# Estimates from a network trained on simulations (not first-principles results)

glassy La0.8Al0.2OxNy (N/(N+O) = 0.5) by ML-r²SCAN+rVV10 (remark: a learned potential made the glass) → formation energy -2.45 eV/atom
glassy Sn0.53Ga0.36Zn0.11O1.71 by ML-r²SCAN+rVV10 (remark: a learned potential made the glass) → Young's modulus 127 GPa
Na3CoH6 in Pnma by ML-r2SCAN → electron effective mass 0.89 m_e
Mg6SSe7Zn2 in #215 by ML-HSE06 → electronic permittivity 4.51